Machine-learning estimates, not calculations

alpha-Al2O3 (R-3c), complex of boron at the aluminum position and bromine at the oxygen position / estimated HSE06 / binding energy E_b (B_Al (q = 0) + Br_O (q = +1) → (B_Al–Br_O) (q = +1), positive means attraction): 1.25 eV